Surrogate-model predictions

Q: What does ML-DFT-HSE06 give for a sodium–zirconium defect pair (Na_Hf–Zr_Hf) in HfO2 (space group Pca21)?
A: The binding energy for neutral defects (positive = bound) is 0.03 eV.

Q: What does ML-DFT-HSE06 give for a molybdenum–copper defect pair (Mo_In–Cu_i) in bixbyite In2O3?
A: The binding energy for (Mo_In-Cu_i)^• formed from Mo_In^• + Cu_i^• + e⁻ (positive = bound) is 0.12 eV.